Estimated by a model fitted to DFT

[ML-estimated HSE06] monoclinic HfO2, zirconium at a hafnium site next to a Be_i interstitial: binding energy at E_F = mid-gap = 0.05 eV